Estimated by a model fitted to DFT

| Crystal | Symmetry | Case | Method | Association energy (Re(Si)^2+ + Sb(Si)^1+ -> (Re(Si)–Sb(Si))^3+, positive = bound) [eV] |
|---|---|---|---|---|
| 3C-silicon carbide | F-43m | Sb(Si)–Re(Si) center | ML-estimated HSE06 | -0.85 |